Read every value below as a machine-learned estimate of what the stated method would give, not as a calculation or measurement. Some random noise has been added.

Question: For Hf on the Cd sublattice in the first coordination shell of interstitial Nb in CdTe, what is the binding energy (cost of moving the two defects far apart, all species neutral) in ML-HSE06? Answer: about 1.52 eV.
Within ML-HSE06, the binding energy (neutral pair relative to its separate neutral parts, positive if bound) for zinc-blende GaSb containing the S-on-Sb substitution and the Li interstitial as nearest neighbours comes to 0.2 eV.
Question: For Te occupying one O site paired with an extra Ag atom between lattice sites at nearest-neighbour distance in GeO2 (P42/mnm) (remark: all defects neutral), what is the defect-pair binding energy in ML-HSE06? Answer: -0.22 eV.
Applied to the nearest-neighbour pair of substitutional Sc on the Y site and substitutional H on the O site in bixbyite Y2O3, ML-HSE06 gives the neutral binding energy (referenced to the two isolated neutral defects, positive if pairing is favoured) as about 0.5 eV.
Next is the 1NN complex of substitutional Cr on the Si site with B at a site normally held by Si in ZrSiO4, where ML-HSE06 puts the neutral-pair binding energy (positive when the pair is more stable than its separate neutral parts) at about 1.70 eV.
